ML estimates for real and hypothetical materials (not calculations)

Calculations on trigonal Mn2AgPt3Ga2 intermetallic [P3m1] with ML-r²SCAN yield a highest plasma frequency ωp in any direction of 5.73 eV. Calculations on orthorhombic BaTaInAu5 intermetallic [Fmm2] with ML-r²SCAN yield a highest plasma frequency ωp in any direction of 3.73 eV. With ML-r²SCAN, we obtain for orthorhombic ordered Sr0.5Ca0.5Sn2.5Ge2.5As4 [Fmmm] a highest plasma frequency ωp in any direction of 3.29 eV. Calculations on orthorhombic YZr2Fe intermetallic [Immm] with ML-r²SCAN yield a highest plasma frequency ωp in any direction of 3.87 eV. With ML-r²SCAN, we obtain for orthorhombic GaZr2Co intermetallic [Pnma] a highest plasma frequency ωp in any direction of 2.11 eV. Calculations on HfMg7Zn7Ru [Amm2] with ML-r²SCAN yield a highest plasma frequency ωp in any direction of 4.34 eV. With ML-r²SCAN, we obtain for La2Au5Al5 [Amm2] a highest plasma frequency ωp in any direction of 3.57 eV. With ML-r²SCAN+rVV10, we obtain for Pt3Te4 [R-3m] a highest plasma frequency ωp in any direction of 5.01 eV. Calculations on tetragonal Hf5Ba3 intermetallic [P-4m2] with ML-r²SCAN yield a highest plasma frequency ωp in any direction of 2.57 eV. With ML-r²SCAN, we obtain for orthorhombic La2Ag3Cu intermetallic [Pmm2] a highest plasma frequency ωp in any direction of 4.59 eV. With ML-r²SCAN, we obtain for tetragonal Zr5Fe4Ru intermetallic [P4/mmm] a highest plasma frequency ωp in any direction of 3.46 eV. With ML-r²SCAN, we obtain for monoclinic yttrium plutonium titanium oxide (YPu12TiO24) [C2/m] a highest plasma frequency ωp in any direction of 0.35 eV. Calculations on trigonal Zr3Ni4Pd3 intermetallic [P-3] with ML-r²SCAN yield a highest plasma frequency ωp in any direction of 2.85 eV. With ML-r²SCAN, we obtain for Ge3NiAl [C2/m] a highest plasma frequency ωp in any direction of 4.85 eV. Calculations on trigonal ScTi6Zn9In2 intermetallic [P-3m1] with ML-r²SCAN yield a highest plasma frequency ωp in any direction of 2.45 eV. With ML-r²SCAN, we obtain for triclinic Pt18Ga7AlZr2Mg [P-1] a highest plasma frequency ωp in any direction of 3.55 eV. With ML-r²SCAN+rVV10, we obtain for orthorhombic palladium platinum tungsten selenide (PdPt3WSe9) [Cmcm] a highest plasma frequency ωp in any direction of 1.23 eV. Calculations on tetragonal VCu5Cr4 intermetallic [P4/mmm] with ML-r²SCAN yield a highest plasma frequency ωp in any direction of 3.87 eV. Calculations on orthorhombic lanthanum rhodium silicide (LaRh3Si6) [Cmcm] with ML-r²SCAN yield a highest plasma frequency ωp in any direction of 3.52 eV. With ML-r²SCAN, we obtain for Mg14NiZn [P-6m2] a highest plasma frequency ωp in any direction of 5.57 eV. With ML-r²SCAN, we obtain for Pt2CuAg [R3m] a highest plasma frequency ωp in any direction of 7.86 eV. With ML-r²SCAN, we obtain for SmIr2B2 [C2/m] a highest plasma frequency ωp in any direction of 4.60 eV. With ML-r²SCAN, we obtain for orthorhombic U8MgIn2 intermetallic [Immm] a highest plasma frequency ωp in any direction of 2.33 eV. With ML-r²SCAN, we obtain for YHf4Mg2Cu2Rh [P4/mmm] a highest plasma frequency ωp in any direction of 3.37 eV.